Machine-learning estimates, not calculations

Calculations on CdF$_{2}$(110) (Fm$\bar{3}$m) with a La$_{2}$Si$_{2}$O$_{7}$(011) (P2$_{1}$/c) overlayer with ML-predicted r2SCAN+rVV10 yield a work of separation of 1.32 J/m².

With ML-predicted r2SCAN+rVV10, we obtain for HgF$_{2}$(111) (Fm$\bar{3}$m) with a Cu$_{3}$VS$_{4}$(110) (P$\bar{4}$3m) overlayer a work of separation of 0.84 J/m².

Calculations on Al(111) (Fm$\bar{3}$m) with a WB(112) (I4$_{1}$/amd) overlayer with ML-predicted r2SCAN+rVV10 yield a work of separation of 2.98 J/m².

Calculations on BeO$_{2}$H$_{2}$(101) (P2$_{1}$2$_{1}$2$_{1}$) with an Ir(111) (Fm$\bar{3}$m) overlayer with ML-predicted r2SCAN+rVV10 (remark: this method failed a lab check: work of separation) yield a work of separation of 0.69 J/m².

Calculations on LiBr(110) (Fm$\bar{3}$m) with a LaCuO$_{3}$(11$\bar{2}$0) (R$\bar{3}$c) overlayer with ML-predicted r2SCAN+rVV10 (remark: this method failed a lab check: work of separation) yield a work of separation of 1.01 J/m².

With ML-predicted r2SCAN+rVV10, we obtain for GaP(110) (F$\bar{4}$3m) with a CaBr$_{2}$(010) (Pnnm) overlayer a work of separation of 0.33 J/m².

Calculations on ZrO$_{2}$(110) (Fm$\bar{3}$m) with a HfO$_{2}$(110) (Fm$\bar{3}$m) overlayer with ML-predicted r2SCAN+rVV10 yield a work of separation of 3.7 J/m².

With ML-predicted r2SCAN+rVV10, we obtain for CoSn(10$\bar{1}$0) (P6/mmm) with a TbMg(100) (Pm$\bar{3}$m) overlayer a work of separation of 3.15 J/m².